Crystal & Space group & Case & Functional & Result \\
\hline
ordered SiSe₁.₅S₀.₅ & No. 8 & temperature: 300 & ML-r2SCAN+rVV10 & average LTC at 300 K excluding isotope scattering, from r2SCAN Boltzmann transport calculations 3.5 W/m-K \\
Mg₂SrV₂O₈ & No. 160 & - & ML-r²SCAN & rigidity modulus 50 GPa \\
Tl₂PbAs & No. 57 & - & ML-r2SCAN+rVV10 & estimated bandgap 0.00 eV \\
Na₂PdF₆ & No. 136 & - & ML-r2SCAN+rVV10 & estimated bandgap 2.58 eV \\
UZn₂Si₂ & No. 83 & - & ML-GGA-PBEsol & bulk resistivity at room temperature 68 μΩ-cm \\
Be₃Zn₄HgS₂O₆ & No. 1 & - & ML-r²SCAN & static dielectric constant κ 11.1 \\
(101) Ti₇Re₄B₄ surface & No. 71 & - & ML-r²SCAN & γ_surf 2.93 J m⁻² \\
monolayer SnSe₂ on an Ir(111) electrode & - & - & ML-r2SCAN+rVV10 & unrelaxed work of adhesion 2.80 J m⁻² \\